CuHfRbSe3(010) surface (P21/m, no. 11) / ML-r²SCAN / IP 2.42 eV
Ca7CuO32W8(110) surface (P-4, no. 81) / ML-r²SCAN / IP 6.38 eV